Estimated by a model fitted to DFT

estimated HSE06 run on indium gallium zinc oxide (space group P2/m, no. 10), Zr-Ga pair (Zr_Ga–Ga_Zn), ordered mixed crystal finished: binding energy Eb ((Ga_Zn-Zr_Ga)•• formed from Ga_Zn• + Zr_Ga•, positive means attraction) = -0.28 eV